Machine-learning estimates for possibly hypothetical materials (not first-principles results).

| Crystal | Symmetry | Theory | Estimated electronic band gap [eV] |
|---|---|---|---|
| Mg₈VSb₃O₁₈ | P3̄m1, trigonal | ML-HSE06 hybrid DFT | 3.70 |